Neither calculated nor measured, every value below is a machine-learned model's estimate of what the named method would find. Some random noise has been added.

For nitrogen occupying one Si site at the AuSn (relaxed from COD 1510301)/Si(110) interface (remark: an idealized interface), the best-site segregation energy expected from surrogate DFT (r2SCAN) is -2.4 eV.
At the surrogate hybrid DFT (HSE06) level, the binding energy (positive if they attract) (between neutral defects) for the Zn–B complex (Zn<sub>i</sub>–B<sub>Sc</sub>) in C-type scandium oxide is 2.7 eV.
Our surrogate DFT (r2SCAN) estimate of the interface segregation energy for the Mo3P/Si(111) heterointerface hosting the phosphorus-on-Si substitution (remark: an idealized interface) is about -1.4 eV.
If you need the work of separation after relaxation for RuAl(110) on Hf-ended SrHfO3(101) (orthorhombic perovskite type) with nitrogen impurities at 1.3e15 cm⁻² between them (remark: not checked against measurements), surrogate DFT (r2SCAN) gives 0.4 J m-2.
Entry for interstitial Mn next to interstitial Pd in HfO2 (Pca21): surrogate hybrid DFT (HSE06) binding energy (positive if they attract) (between neutral defects) = 1.2 eV.
The surrogate DFT (r2SCAN) number for the best-site segregation energy (interface minus semiconductor interior) of interstitial iron at the interface of ScRh3 on Si(100) (remark: an idealized interface) is -2.22 eV.
Our surrogate hybrid DFT (HSE06) estimate of the incremental binding energy (separate cluster and interstitial minus the combined complex, all neutral) for Si-I containing the Zr_i defect attached to a vacancy decorated with four B on adjacent substitutional sites is 4.4 eV.
Entry for HfSi on SiGe(100) with a substitutional arsenic atom at the interface (remark: an idealized interface): surrogate DFT (r2SCAN) segregation energy (best interface site versus semiconductor bulk, negative values favour pile-up) = -1.0 eV.
Density functional theory with surrogate hybrid DFT (HSE06) puts the binding energy of the complex for neutral pair from neutral constituents (positive if bound) for a C–Se defect pair (CGe–SeGe) in zinc-blende GeSi (chemically ordered alloy) at 0.4 eV.
For reference, the surrogate DFT (r2SCAN) bulk-to-interface segregation energy for aluminum on the Si sublattice at the interface of Si(100) with an overlayer of TiPdGe (relaxed from COD 8102974) (remark: an idealized interface) is -1.5 eV.
Within surrogate DFT (r2SCAN), the work of separation (relaxed separated slabs minus the joined interface, per unit area, with the impurity on its preferred side) for the Ag(111)/SnO2(100) (rutile type) stack with oxygen at an areal density of 7.9 nm^-2 between the layers (remark: not checked against measurements) comes to 0.5 J m-2.
The surrogate hybrid DFT (HSE06) value of the binding energy (positive if they attract) (between neutral defects) for interstitial N next to interstitial W in diamond cubic Si (Fd-3m) is 1.8 eV.
For a system consisting of an extra tungsten atom between lattice sites at the interface between Ca and Si(110) (remark: an idealized interface), the surrogate DFT (r2SCAN) interfacial segregation energy is -2.52 eV.
What does surrogate hybrid DFT (HSE06) give for the capture energy (drop in energy on adding one neutral interstitial to the neutral cluster) of the nitrogen interstitial trapped by the dopant-decorated vacancy B4V in Ge? 4.5 eV.
The surrogate hybrid DFT (HSE06) value of the Eb for neutral pair from neutral constituents (> 0 is attractive) for Si on the O site paired with B on the Hf site in HfO2 (No. 29) is about 3.4 eV.
Checked the surrogate hybrid DFT (HSE06) interstitial trapping energy (energy before capture minus energy after, neutral charge states throughout) for nickel at an interstitial site held at the vacancy-centred In2V cluster in diamond cubic elemental silicon (Fd-3m, no. 227) and got about 2.0 eV.
In the case of the HfNi2Si2/Si(100) interface with a substitutional arsenic atom (remark: an idealized interface), the interfacial dopant segregation energy from surrogate DFT (r2SCAN) is -0.4 eV.
In this work, the association energy (positive means attraction) for neutral defects for H on O's site next to W on In's site in bixbyite In2O3 (Ia-3) at the surrogate hybrid DFT (HSE06) level is -1.1 eV.
